These calculated values have been blurred a little, so none is exact

Calculations on a complex of Zr replacing a Sc atom and an O vacancy in cubic Sc2O3 (Ia-3) with approximate HSE06 yield a fixed-charge binding energy (q = +3) of -0.4 eV. With approximate HSE06, we obtain for a S atom occupying a P site next to a vacant P site in zinc-blende InP (F-43m) (remark: the host may rearrange around S_P–v_P(0)) a binding energy (positive if they attract) (S_P(+1) + v_P(-1) → S_P–v_P(0)) of 0.31 eV. Calculations on a complex of Hf substituting for La and Zr in place of one La atom in hexagonal La2O3 (P-3m1) with approximate HSE06 (remark: a level of Hf_La(0) may be missing; a level of Zr_La(0) may be missing) yield a binding energy for all-neutral constituents of 0.67 eV. With approximate HSE06, we obtain for the Si_N substitutional defect and one Mg atom in place of a host Si atom side by side in β-Si3N4 a binding energy of the neutral pair of 5.94 eV. With approximate HSE06, we obtain for the C interstitial immediately neighbouring the Mg-on-Si substitution in 4H-SiC (remark: Mg_Si–C_i can rearrange into a lower defect) a binding energy (positive if they attract) (Mg_Si(-2) + C_i(0) → Mg_Si–C_i(-2)) of 1.18 eV. Calculations on Zr on the Si sublattice with As occupying one Si site as its nearest neighbour in α-quartz SiO2 (P3221) with approximate HSE06 yield a binding energy of the neutral pair of 0.33 eV. Calculations on C at a site normally held by N adjacent to Sn at a site normally held by Ga in wurtzite GaN with approximate HSE06 yield a binding energy (positive if they attract) (Fermi level at the conduction band's bottom) of 1.07 eV. Calculations on the nearest-neighbour configuration of the Cu interstitial and Zr occupying one Hf site in monoclinic HfO2 with approximate HSE06 yield a binding energy of the -1 complex of 0.19 eV. Calculations on Mo in place of one W atom paired with a H_i interstitial in 2H-WS2 (P63/mmc) with approximate HSE06 yield a binding energy of the complex formed via Mo_W(0) + H_i(0) → Mo_W–H_i(0) of 0.08 eV. With approximate HSE06, we obtain for the Ca_Al-Zn_Al pair in wurtzite AlN (P63mc) a binding energy for all-neutral constituents of 0.65 eV. With approximate HSE06, we obtain for the In_Si-Li_i pair in Si-I a binding energy for E_F pinned at mid-gap of 0.63 eV. Calculations on a nearest-neighbor pair of Si in place of one Ge atom and Al substituting for Ge in quartz-type GeO2 with approximate HSE06 yield an energy released by the reaction Al_Ge(0) + Si_Ge(0) → Al_Ge–Si_Ge(0) of 0.29 eV. Calculations on Ca at a Zr site beside C in place of one O atom in monoclinic ZrO2 with approximate HSE06 yield a binding energy for E_F pinned at mid-gap of 2.94 eV. Calculations on Na on Sr's site next to Sc on Ti's site in tetragonal SrTiO3 with approximate HSE06 (remark: sensitive to the host's soft mode; the perfect host can distort, which the reference lacks; the host may rearrange around Na_Sr–Sc_Ti(0)) yield a binding energy associated with Na_Sr(-1) + Sc_Ti(-1) + 2 h⁺ → Na_Sr–Sc_Ti(0) of 0.68 eV. Calculations on the V_As-H_i pair in zinc-blende AlAs with approximate HSE06 yield a binding energy (attraction positive) for v_As(0) + H_i(-1) → v_As–H_i(-1) of 1.54 eV. Calculations on a nearest-neighbor pair of Y at a Hf site and Y at a Hf site in HfZrO4 (Pc) (an ordered alloy) with approximate HSE06 yield a binding energy, neutral complex from neutral partners of 0.21 eV.